Surrogate-model predictions (not simulated directly)

ML-r2SCAN+rVV10 run on amorphous Zn₀.₅₉In₀.₂₃Ga₀.₁₈Ox (remark: a learned potential made the glass) finished: elastic modulus = 98 GPa
ML-r²SCAN run on lanthanum (P6₃/mmc, no. 194), dilute Nb solute finished: solution enthalpy referenced to the pure solute element = 1.2 eV
ML-r2SCAN+rVV10 run on Nb₅AlNi₃₅As₂₁ (R3m, no. 160) finished: ΔHf = -0.4 eV/atom
ML-r2SCAN+rVV10 run on bilayer NpI3 (remark: this method failed a lab check) finished: work of separation W_sep = 0.22 J m⁻²
ML-r²SCAN run on RuNi₂ (Immm, no. 71) finished: electron-phonon resistivity at 300 K = 11 uOhm cm
ML-PBEsol run on Ta₂VTe₂S₄ (R3m, no. 160) finished: electron-phonon resistivity at 300 K = 153 uOhm cm
ML-r²SCAN run on V3MoB4 (Pmm2) finished: rigidity modulus = 240 GPa
ML-r2SCAN with HSE06 band edges run on CdGa₄P₄S (R3m, no. 160), H at an interstitial site, in the growth environment that most promotes this defect (remark: further charges may be stable) finished: defect formation energy at mid-gap = 2.0 eV
ML-r2SCAN+rVV10 run on Cr₂H₆C₉S₄N₆ (C2/m, no. 12), calculated at 300 K finished: isotopically pure κph = 2.3 W/m-K
ML-r²SCAN run on Sb₃Si in contact with ZrO₂ (remark: a learned potential made the glass; this method failed a lab check) finished: Φm,eff = 4.4 eV
ML-r2SCAN with hybrid band edges run on amorphous Ti0.8La0.2O1.9 on AlGaAs2 (remark: a learned potential made the glass; this method failed a lab check) finished: conduction band offset (insulator relative to the semiconductor) = 0.1 eV
ML-r2SCAN+rVV10 run on HfIn2Te5Rh (P4mm) finished: bulk modulus = 36 GPa
ML-r²SCAN run on Te in Ta at 400 K finished: grain boundary segregation free energy = -1.0 eV
ML-HSE06+SOC run on interface of InₓAl₁₋ₓP (x = 0.3125) with AlₓGa₁₋ₓAs (x = 0.125), coherently strained to (001)-oriented GaAs (remark: this method failed a lab check) finished: valence-band offset (first layer minus the second layer) = -0.7 eV
ML-r2SCAN+rVV10 run on TaCl5 (Pnma) finished: valence-band hole effective mass = 7 mₑ
ML-r2SCAN+rVV10 run on amorphous Si₀.₀₉P₀.₃₇N₀.₀₇H₀.₄₇ (mass density 2.921 g cm⁻³) (remark: a learned potential made the glass) finished: elastic modulus = 193 GPa
ML-r2SCAN on a learned potential's paths run on beryllium oxide (P6₃mc, no. 186), O vacancy (V_O) diffusion, ion charge: -2, path: the easiest finished: migration barrier = 2.3 eV
ML-r²SCAN run on zirconium (P6₃/mmc, no. 194), dilute Sb solute finished: solution enthalpy referenced to the pure solute element = -1.5 eV
ML-r²SCAN run on Tl₂Sr₃Mn₄S₁₂ (P1̄, no. 2) finished: rigidity modulus = 15 GPa
ML-HSE06 run on (112̄0)-oriented ZnInAsSe surface (R3m, no. 160), from the bulk band edges finished: IP = 5.4 eV
ML-r²SCAN run on TiCu3P2 (C2/m) finished: estimated bandgap energy = 0.0 eV
ML-r²SCAN run on amorphous As50Ti34Hf10Ge6 oxide (remark: a learned potential made the glass) finished: total dielectric constant (electronic + ionic) = 13
ML-r2SCAN+rVV10 run on amorphous Nb₀.₄₆La₀.₃₃Al₀.₂₁O₁.₉₆ (remark: a learned potential made the glass) finished: elastic modulus = 85 GPa
ML-r²SCAN run on YAl₂Ni₄₁Pt₁₈ (P4mm, no. 99) finished: estimated bandgap energy = 0.0 eV
ML-HSE06 run on Na₂MnF₆ (P4₂/mnm, no. 136) finished: estimated bandgap energy = 5.2 eV
an ML model of the study of a defect (r2SCAN, against HSE06's band edges, with one trapped carrier's self-interaction removed) run on ordered Hf₀.₅Ti₀.₅O₂ (P2₁2₁2, no. 18), B at an interstitial site (remark: further charges may be stable) finished: defect formation energy at mid-gap under the most favorable growth conditions = -2.3 eV
ML-r2SCAN+rVV10 run on amorphous titanium silicon oxynitride (Si/(Ti+Si) = 0.11, N/(N+O) = 0.5) (remark: a learned potential made the glass) finished: elastic modulus = 160 GPa
ML-DD-RSH-CAM run on thorium oxyselenide (P4/nmm, no. 129), F-for-Se substitution (remark: further charges may be stable) finished: (+/0) thermodynamic transition level above the valence band edge = 1.8 eV
ML-r²SCAN run on Mg6LiPd (I4/mmm) finished: ħω_p = 6.4 eV
ML-r²SCAN run on LiAuSi (F4̄3m, no. 216) finished: electron-phonon resistivity at 300 K = 14 uOhm cm
ML-r2SCAN with hybrid band edges run on amorphous Y0.9Al0.1O1.5 on Si (remark: a learned potential made the glass; this method failed a lab check) finished: conduction band offset (insulator relative to the semiconductor) = 1.7 eV
ML-r2SCAN+rVV10 run on C₁₄H₁₃NO₄S (P2₁, no. 4), calculated at 300 K finished: isotopically pure κph = 1.3 W/m-K